Fe3Ge contact on Si(100) by ML-r²SCAN => specific interfacial energy 2.2 J m-2
orthorhombic Ge3TeS2 (No. 25) by ML-r2SCAN+rVV10 => rigidity modulus 25 GPa
ZnWO4(010)/CsHgF3(100) heterojunction by ML-r2SCAN+rVV10 with HSE06 band edges => VBO (ZnWO4 − CsHgF3) -0.6 eV
BaZrO3/BiScO3 heterojunction, (001) orientation, at the in-plane lattice constant of BaZr0.5Sn0.5O3 by an ML model of a dielectric-dependent hybrid+SOC (remark: this method failed a lab check) => CBO (BiScO3 − BaZrO3) -0.9 eV
a-As–Sb–Se (22 at.% As, 16 at.% Sb and 62 at.% Se) by ML-r2SCAN+rVV10 (remark: a learned potential made the glass) => gravimetric density 4.8 g cm⁻³
hexagonal Nd7Pt3 (No. 186), (21-30)-oriented surface by ML-r²SCAN => r²SCAN adsorption energy of H -1.0 eV
hexagonal Mo2SiC (No. 194) by ML-r²SCAN => heat of formation -0.1 eV atom⁻¹
a-Si-La-O-N (cation ratio Si:La = 82:18, N/(N+O) = 0.68) by ML-r²SCAN (remark: a learned potential made the glass) => static relative permittivity 11
CuAu2InPo4 (I-42m) by ML-r2SCAN+rVV10 => rigidity modulus 9 GPa
orthorhombic Cs4Rb6Cu10Te15Se10 (No. 63) by ML-r²SCAN => predicted energy gap 0.6 eV
monoclinic InGa5N4 (No. 8), (001)-oriented surface, from the bulk band edges by ML-r²SCAN => E_vac − E_VBM 4.3 eV
orthorhombic TaMoCa (No. 38), (001)-oriented surface by ML-r²SCAN => r²SCAN adsorption energy of H2O -0.8 eV